According to ML-r2SCAN meta-GGA, Li in Cu at 500 K has a grain-boundary segregation free energy ΔG_seg of -0.25 eV.